Surrogate-model predictions

Crystal; Theory; Remark; Work of separation [J/m²]
Pnnm CuSe2(010) on Im-3m W(111); ML-estimated r2SCAN+rVV10; -; 3.61
cubic TiNiSn (110) with a cubic CoAl (110) overlayer; ML-estimated r2SCAN+rVV10; this method failed a lab check: work of separation; 4.35
tetragonal BiOCl (001) with a tetragonal SnO2 (100) overlayer; ML-estimated r2SCAN+rVV10; -; 0.23
orthorhombic Sr2In2O5 (100) with an emplectite BiCuS2 (001) overlayer; ML-estimated r2SCAN+rVV10; -; 0.99
tetragonal RbAlF4 (001) with a sillenite-type Bi12GeO20 (100) overlayer; ML-estimated r2SCAN+rVV10; -; 0.27
orthorhombic BeSiN2 (010) with an orthorhombic GeSe (100) overlayer; ML-estimated r2SCAN+rVV10; -; 0.66
tetragonal SrNb4O6 (001) with a bct In (110) overlayer; ML-estimated r2SCAN+rVV10; -; 0.87
orthorhombic Ca2Ge (100) with a tetragonal Ba2TiSi2O8 (100) overlayer; ML-estimated r2SCAN+rVV10; -; 1.01
rhombohedral Ba3As2O8 (01-12) with a NaCl-type HoS (100) overlayer; ML-estimated r2SCAN+rVV10; this method failed a lab check: work of separation; 0.98
palmierite-type Sr3V2O8 (01-12) with a CsCl-type TbMg (110) overlayer; ML-estimated r2SCAN+rVV10; this method failed a lab check: work of separation; 1.37
cubic Co2MnSi (111) with a cubic RhSi (100) overlayer; ML-estimated r2SCAN+rVV10; -; 3.91
P63/mmc Co(10-11) on I4/mcm CuAl2(101); ML-estimated r2SCAN+rVV10; -; 3.87
Chevrel-phase Mo3Te4 (01-12) with an A15 W (110) overlayer; ML-estimated r2SCAN+rVV10; -; 2.38
rhombohedral Sr2NBr (10-14) with a rhombohedral Y2C (0001) overlayer; ML-estimated r2SCAN+rVV10; this method failed a lab check: work of separation; 0.53
rhombohedral LaCuO2 (11-20) with a face-centered cubic Au (111) overlayer; ML-estimated r2SCAN+rVV10; this method failed a lab check: work of separation; 1
Sr (111)/Nb-ended NbB2 (0001) interface; ML-estimated r2SCAN+rVV10; this method has passed no lab check, and failed one on pairs that react; 1.9
B35 CoSn (10-10) with an orthorhombic NiSi (011) overlayer; ML-estimated r2SCAN+rVV10; -; 3.19
cubic C (110) with a L12 Ni3Si (100) overlayer; ML-estimated r2SCAN+rVV10; this method failed a lab check: work of separation; 5.1
hexagonal La (0001) with an orthorhombic Zr3AlN (001) overlayer; ML-estimated r2SCAN+rVV10; -; 2.28
Fm-3m Al(111) on Fm-3m RbCl(100); ML-estimated r2SCAN+rVV10; this method failed a lab check: work of separation; 0.27
P4/mbm V3B2(100) on Im-3m W(100); ML-estimated r2SCAN+rVV10; -; 5.95
monoclinic ZrSe3 (001) with an orthorhombic Y3Ge4 (001) overlayer; ML-estimated r2SCAN+rVV10; this method failed a lab check: work of separation; 1.25
t-HfO2 (001) with a cubic LaS (100) overlayer; ML-estimated r2SCAN+rVV10; this method failed a lab check: work of separation; 1.13
cubic NdSe (100) with a hexagonal AlB2 (10-11) overlayer; ML-estimated r2SCAN+rVV10; -; 1.86
tetragonal BaSrTi2O6 (100) [perovskite (110)] with a rhombohedral B13C2 (01-12) overlayer; ML-estimated r2SCAN+rVV10; this method failed a lab check: work of separation; 2.6
tetragonal NbAs (001) with a rhombohedral Y2C (0001) overlayer; ML-estimated r2SCAN+rVV10; -; 2.75
trigonal InSiTe3 (0001) with a cubic Rb2PtCl6 (111) overlayer; ML-estimated r2SCAN+rVV10; -; 0.28
cubic C (100) with a cubic CsHgF3 (110) overlayer; ML-estimated r2SCAN+rVV10; -; 2.13
cubic LiBr (100) with a rhombohedral Ba2NF (10-14) overlayer; ML-estimated r2SCAN+rVV10; -; 0.44
Fm-3m PaN(100) on Fm-3m Co2MnGe(111); ML-estimated r2SCAN+rVV10; -; 3.54
Ba (110)/CaMoO4 (001) interface; ML-estimated r2SCAN+rVV10; this method failed a lab check: a work of adhesion's change between two substrates; 0.99
body-centered cubic Ra (100) with a perovskite Ti3AlN (100) overlayer; ML-estimated r2SCAN+rVV10; -; 0.91